# Estimates from a network trained on simulations for materials that may not exist (not simulated directly)

With ML-r2SCAN, we obtain for Co0.67Y0.11B0.22 amorphous alloy (remark: a learned potential made the glass; the modulus is about 15% above a fully relaxed glass's) a Young's modulus of 142 GPa. Calculations on the V(Cu) defect in BaTmCuS3 (Cmcm) with ML-r²SCAN with HSE06 band edges (remark: further charges may be stable; 4f levels left out) yield a transition level above valence band (0/-1) of 0.1 eV.